Estimates for ideal, clean interfaces

| formula | functional | remark | W_sep [J m-2] |
|---|---|---|---|
| VRh3(111) deposited on cobalt disilicide (110) | ML-r2SCAN+rVV10 | - | 4.61 |
| Pnma NiGe(101) on Pnma NdBO3(101) | ML-r2SCAN+rVV10 | this method failed a lab check: work of separation | 0.8 |
| Pb(111) on NaTaO3(010) (orthorhombic perovskite structure) | ML-r2SCAN+rVV10 | this method failed a lab check: a work of adhesion's change between two substrates | 0.45 |
| SmRh(100) deposited on tin dioxide (101) | ML-r2SCAN+rVV10 | this method failed a lab check: work of separation | 3.93 |
| magnesium iodide (01-11) deposited on barium tritelluride (001) | ML-r2SCAN+rVV10 | - | 0.26 |
| rhodium(100) deposited on palladium diselenide (001) | ML-r2SCAN+rVV10 | this method failed a lab check: work of separation | 2.17 |
| silicon ditelluride (01-11) deposited on Ag3Sn(001) | ML-r2SCAN+rVV10 | - | 0.72 |
| holmium(10-10) deposited on palladium monosilicide (011) | ML-r2SCAN+rVV10 | - | 3.75 |
| indium arsenide (110) deposited on strontium sulfide (100) | ML-r2SCAN+rVV10 | - | 0.5 |
| Pt(001) on CoSi(110) (FeSi structure) | ML-r2SCAN+rVV10 | this method has passed no lab check, and failed one on pairs that react | 4.2 |
| Fd-3m YPt2(111) on Pm-3m TbMg(100) | ML-r2SCAN+rVV10 | - | 3.45 |
| zinc(0001) on a hafnium oxide (210) (polar orthorhombic hafnia type) substrate | ML-r2SCAN+rVV10 | this method failed a lab check: a work of adhesion's change between two substrates | 0.83 |
| Pd(001) on RuB2(110) (ruthenium diboride structure) | ML-r2SCAN+rVV10 | this method has passed no lab check, and failed one on pairs that react | 4.33 |
| Pbcn Mo2C(010) on P63/mmc Ta4AlC3(0001) | ML-r2SCAN+rVV10 | - | 5.02 |
| TiTc(110) deposited on LaZn5(11-21) | ML-r2SCAN+rVV10 | - | 3.06 |
| FeNi3(100) deposited on cubic zirconia(110) | ML-r2SCAN+rVV10 | this method failed a lab check: work of separation | 1.76 |
| Nb21S8(100) deposited on protactinium nitride (100) | ML-r2SCAN+rVV10 | - | 3 |
| cadmium(10-10) deposited on strontium pyroborate (101) | ML-r2SCAN+rVV10 | this method failed a lab check: work of separation | 0.59 |
| Pmmn CuTe(001) on P-3m1 PdTe2(0001) | ML-r2SCAN+rVV10 | - | 0.35 |
| dizirconium silicide (001) deposited on sodium iodide (110) | ML-r2SCAN+rVV10 | this method failed a lab check: work of separation | 0.83 |
| HoHg(111) deposited on nickel chloride (0001) | ML-r2SCAN+rVV10 | this method failed a lab check: work of separation | 1.1 |
| P63/mmc Ta3AlC2(0001) on Fd-3m ScNi2(111) | ML-r2SCAN+rVV10 | - | 4.99 |
| tellurium(10-10) deposited on silver metasilicate (011) | ML-r2SCAN+rVV10 | - | 0.93 |
| Cu3Au(100) deposited on indium phosphide (100) | ML-r2SCAN+rVV10 | this method failed a lab check: work of separation | 2.62 |
| Fm-3m Al(111) on R-3 ZnSnF6(11-20) | ML-r2SCAN+rVV10 | this method failed a lab check: work of separation | 1.04 |
| Fm-3m Pt(111) on Fm-3m K2PdCl6(111) | ML-r2SCAN+rVV10 | this method failed a lab check: work of separation | 0.95 |
| TaIr3(100) deposited on thorium mononitride (100) | ML-r2SCAN+rVV10 | - | 3.54 |
| gallium phosphide (110) deposited on calcium zirconate (100) | ML-r2SCAN+rVV10 | - | 1.46 |
| titanium disilicide (010) (Fddd) deposited on palladium ditelluride (0001) | ML-r2SCAN+rVV10 | - | 1.33 |
| Au(001) on AlN(11−20) (wurtzite structure) | ML-r2SCAN+rVV10 | this method failed its lab check | 1.49 |
| iron(110) on a wurtzite-type gallium nitride (10−10) substrate | ML-r2SCAN+rVV10 | this method failed its lab check | 2.77 |
| palladium(110) deposited on iron diarsenide (010) | ML-r2SCAN+rVV10 | this method failed a lab check: work of separation | 3.35 |